Estimates, from a fitted model

# ML-estimated melting point [K]
Sr2Ti2ZnO7 = 1800
NiIn2Se3S = 1200
ZnAl2Se3S = 1500
SmLa4Ga = 1100
In3Cr7 = 1500
BaInSi4N7 = 2100
AgSb(PSe3)2 = 770
AgBi(AsSe3)2 = 800